Approximate values: calculated results with some random noise added.

Approximate r²SCAN upper bound on the migration barrier (within the (0 0 1) plane) for Mo hopping between interstitial positions in rutile germanium dioxide (charge state +5, unpaired electrons: 1) (remark: r2SCAN's barrier changed by +0.49 eV from the smaller supercell to the larger, so it may not be converged in the cell's size): 2.50 eV.
The short answer is that the approximate r²SCAN upper bound on the migration barrier (in all three dimensions) for P hopping between interstitial positions in hexagonal lanthanum oxide (charge state +5) (remark: The lowest form's or the saddle's largest moves, in the smaller cell and then in HSE06, add up to over 0.8 Å, so HSE06's value is less sure) is 3.64 eV.
For Hf migration by the interstitial mechanism in YOF (R-3m, rhombohedral, charge +2, unpaired electrons: 2) (remark: If the spin changes on the way, to 0 unpaired electrons, the barrier in r2SCAN could be as low as 3.91 eV), the upper bound on the migration barrier (in all three dimensions) expected from approximate r²SCAN is 4.6 eV.
Within approximate r²SCAN, the upper bound on the migration barrier (within the (1 0 0) plane) for Sn hopping between interstitial positions in θ-alumina (charge state +4) (remark: r2SCAN's barrier changed by +0.51 eV from the smaller supercell to the larger, so it may not be converged in the cell's size; In r2SCAN a form with the displaced host atom further from the guest, or the host further rearranged, lies up to 0.4 eV below the lowest compact form; The r2SCAN search in 100 sites also met a path whose top is at only about 1.6 eV) comes to about 2.26 eV.
We consider Cu hopping between interstitial positions in θ-alumina (charge state +1), for which the approximate r²SCAN upper bound on the migration barrier (in all three dimensions) is about 2.46 eV.
Next is As migration by the interstitial mechanism in ZrO2 (P21/c, monoclinic, charge +5), where approximate r²SCAN puts the upper bound on the migration barrier (in all three dimensions) at 3.06 eV.
According to approximate r²SCAN, the upper bound on the migration barrier (in all three dimensions) for Cu hopping between interstitial positions in orthorhombic yttrium fluoride (charge state +1) equals about 1.2 eV.
Modelling N hopping between interstitial positions in β-gallium oxide (charge state +3) with approximate r²SCAN, one finds that the upper bound on the migration barrier (within the (2 0 -1) plane) is about 1.58 eV.
With exchange and correlation described by approximate r²SCAN, the upper bound on the migration barrier (in all three dimensions) for Cu hopping between interstitial positions in ordered ferroelectric Hf₀.₅Zr₀.₅O₂ (charge state +1) is 2.75 eV.
For the upper bound on the migration barrier (in all three dimensions) of vacancy-assisted diffusion of substitutional Mg on Ta sites in WC-type tantalum nitride, approximate r²SCAN yields about 4.65 eV.
Our approximate r²SCAN estimate of the upper bound on the migration barrier (in all three dimensions) for vacancy-assisted diffusion of substitutional W on Ni sites in orthorhombic nickel monosilicide is about 2.6 eV.
System: vacancy-assisted diffusion of substitutional Ca on Ga sites in GaN (gallium nitride) (charge state -4) (remark: The guest and the vacancy have formal charges of one sign, so they may repel, and be kept together only by the definition); functional: approximate r²SCAN; upper bound on the migration barrier (in all three dimensions): 2.32 eV.
Result for Si hopping between interstitial positions in monoclinic zirconia (charge state +4), approximate r²SCAN level, upper bound on the migration barrier (in all three dimensions): 3.17 eV.
Density functional theory with approximate r²SCAN puts the upper bound on the migration barrier (in all three dimensions) for Si hopping between interstitial positions in AlN (aluminum nitride) (charge state +4) (remark: r2SCAN's barrier changed by +0.40 eV from the smaller supercell to the larger, so it may not be converged in the cell's size) at 2.92 eV.
System: Au hopping between interstitial positions in rhombohedral lithium tantalate (charge state +1) (remark: The r2SCAN search in 80 sites also met a path whose top is at only about 1.3 eV); functional: approximate r²SCAN; upper bound on the migration barrier (in all three dimensions): 1.58 eV.
If you need the upper bound on the migration barrier (within the (1 0 0) plane) for C hopping between interstitial positions in orthorhombic yttrium fluoride (charge state -2, unpaired electrons: 2), approximate r²SCAN gives 0.97 eV.
The approximate r²SCAN number for the upper bound on the migration barrier (in all three dimensions) of B hopping between interstitial positions in orthorhombic disilicon dinitride oxide (charge state +3) is about 2.57 eV.
